Estimates, from a fitted model

# ML-estimated work function [eV]; ML-estimated Debye temperature θ_D [K]; ML-estimated volume per atom [Å³]
Y0.1Pd0.9B6 (Pm-3m, #221), 5.10 726 8.6
Ti0.2Hf0.8O2, 5.06 471 11.3
HgZn0.5Cd0.5Se2, 5.13 173 27
FeY2 (R-3m, #166), 2.72 222 25
In0.93F, 4.32 196 19.8
Cd0.8Ag0.2, 4.15 172 21
Sc0.97Sr2.03Mn2O7, 4.53 520 11.9
V3.24Ni0.76 (Pm-3n, #223), 4.34 444 13.2